| Formula | Symmetry | Functional | Electron polaron binding [meV] |
|---|---|---|---|
| tetragonal Mg3Se2S | No. 139 | ML-r2SCAN | 56 |
| Tl5SbSe4 | C2/m | ML-r²SCAN+rVV10 and r²SCAN | 9 |
| cubic Hf3As4 | No. 220 | ML-r²SCAN+rVV10 and r²SCAN | 5 |
| ZnGaSbSe | R3m | ML-r²SCAN+rVV10 and r²SCAN | 5 |
| monoclinic RbHo(CO3)2 | No. 10 | ML-r2SCAN | 243 |
| monoclinic Be3Te2Po | No. 9 | ML-r2SCAN | 10 |
| triclinic RaGa2SiS6 | No. 1 | ML-r2SCAN | 52 |
| AgCd2InSe4 | I-42m | ML-r²SCAN+rVV10 and r²SCAN | 5 |
| tetragonal AgInSnTe4 | No. 82 | ML-r²SCAN+rVV10 and r²SCAN | 6 |
| cubic AgPrS2 | No. 227 | ML-r²SCAN+rVV10 and r²SCAN | 42 |
| orthorhombic Rb2SrHgP2 | No. 26 | ML-r²SCAN+rVV10 and r²SCAN | 16 |
| tetragonal CaMg3GeN4 | No. 88 | ML-r2SCAN | 68 |
| Dy2V2GeO10 | R3 | ML-r2SCAN | 329 |
| VPO5 | P21/m | ML-r2SCAN | 277 |
| hexagonal BaGaPO | No. 186 | ML-r2SCAN | 34 |
| tetragonal AgScGeTe4 | No. 82 | ML-r²SCAN+rVV10 and r²SCAN | 10 |
| orthorhombic K2GeTeS2 | No. 44 | ML-r²SCAN+rVV10 and r²SCAN | 49 |
| Ga(SeO4)F | C2/c | ML-r2SCAN | 137 |
| orthorhombic EuLu2O4 | No. 62 | ML-r2SCAN | 114 |
| perovskite SrBiO3 | - | ML-r2SCAN | 62 |
| orthorhombic KCdScTe3 | No. 63 | ML-r²SCAN+rVV10 and r²SCAN | 42 |
| monoclinic La4MgO9 | No. 13 | ML-r2SCAN | 246 |
| orthorhombic CdAg6F8 | No. 24 | ML-r2SCAN | 83 |
| trigonal BaSr2MgGe2O8 | No. 164 | ML-r2SCAN | 127 |